Estimates from a network trained on simulations for materials that may not exist (not simulated directly).

Nb₃Ga/ZnTe(001) Schottky junction; ML-r²SCAN; interface energy E_int: 0.8 J m-2
TaGe2 on AlGaSb2(001); ML-r²SCAN; interface energy E_int: 1.2 J m-2
V3B2 on AlGaN2(10-10); ML-r²SCAN; interface energy E_int: 2.1 J m-2
NiAs₂/InP(001) Schottky junction; ML-r²SCAN; interface energy E_int: 0.9 J m-2
ScGa₂/InP(110) Schottky junction; ML-r²SCAN; interface energy E_int: 0.3 J m-2
Nb₃Te₄/6H-SiC(0001) Schottky junction; ML-r²SCAN; interface energy E_int: 1.9 J m-2
ZrNi₂Si₂/Si(110) Schottky junction, with Sb segregated at the interface; ML-r²SCAN; interface energy E_int: 1.3 J m-2
Pd₅In₃/SiGe(110) Schottky junction; ML-r²SCAN; interface energy E_int: 0.4 J m-2
VIr₃/ZnO(10-10) Schottky junction; ML-r²SCAN; interface energy E_int: 2.1 J m-2
TiC/diamond(110) Schottky junction; ML-r²SCAN; interface energy E_int: 3.8 J m-2
LaIr₂/CdSe(000-1) Schottky junction; ML-r²SCAN; interface energy E_int: -0.3 J m-2
NiGe/GaN(0001) Schottky junction; ML-r²SCAN; interface energy E_int: 1.7 J m-2
ScRh₃/CdTe(001) Schottky junction; ML-r²SCAN; interface energy E_int: 0.3 J m-2
PdCu₃/GaAs(001) Schottky junction; ML-r²SCAN; interface energy E_int: 0.8 J m-2
VIr3 on In2AsP(110); ML-r²SCAN; interface energy E_int: 1.1 J m-2
ZrGe/CdS(0001) Schottky junction; ML-r²SCAN; interface energy E_int: -0.6 J m-2